Machine-learning estimates for known or invented materials (not calculations):

With ML-r2SCAN and r2SCAN+rVV10, we obtain for BaLaAgTeSe2 in P-1, no. 2 a static dielectric constant of 14.3.
Calculations on Ca2CuO2(WO3) in Pbam with ML-r2SCAN+U and HSE06 yield a static dielectric constant of 17.8.
Calculations on Tl2SnP2S6 in R-3c, no. 167 with ML-r2SCAN and r2SCAN+rVV10 yield a static dielectric constant of 19.7.
With ML-r2SCAN meta-GGA, we obtain for Rb2GeC2 in P-3m1, no. 164 a static dielectric constant of 10.8.